Estimates, from a fitted model

Each compound, then its ML-estimated bandgap [electron volts]
Ag3.9Ba6Sn3.1S16: 2.22
Ga1.94Sn0.06O3: 4.95
MgBa4P6F28: 8.95
Ba3K5Sb3TeS12: 2.33
Cd0.2Ga0.8Sb0.7Te0.3: 0.83
Ta0.0144Bi0.4656Ga1.46Sc0.06O3: 3.38
Sb0.2Bi0.8SI: 1.62
ScV2EuO8: 3.17
Cd0.41Zn0.59S: 2.97
Cd3Cs2I8: 3.29
Sb2SeO2: 1.48
In0.06Bi0.94TeI: 0.53
SrBaS2: 3.96
Ag2.1Cu4.9AsS6: 1.08
LiMgTi0.15P0.85: 1.43
Al3KH6Se2O14: 5.92